Approximate values from a learned model (not first-principles results)

compound	symmetry	method	static dielectric constant ε0
rhombohedral Sc2TeS2	#166	ML-r²SCAN and r²SCAN+rVV10	19.4
Ca2ScTaO6	P21/c	ML-r²SCANh	29.7
tetragonal ordered FrAs4Se1.5S2.5	#83	ML-r²SCAN and r²SCAN+rVV10	7.5
tetragonal ordered Ni3Ge2Te7.5S2.5Pd	#115	ML-HSE06	15.2
triclinic LiH4IO6·H2O	#2	ML-r²SCAN	6.21
monoclinic GaSbO3	#9	ML-r²SCAN+U, with HSE06's ε∞	11.9
tetragonal Ag2CdSiSe4	#121	ML-r²SCAN and r²SCAN+rVV10	10.2
Hf3TiO8	P-43m	ML-PBEsol	31.4
triclinic ordered Cd0.125Zn1.875SiO5	#1	ML-PBE0	6.21
monoclinic LaYScAlO6	#7	ML-r²SCAN	22.9
monoclinic VCuO6F4	#14	ML-r²SCAN and r²SCAN+rVV10	8.3
monoclinic La2InN3	#15	ML-r²SCANh	41.7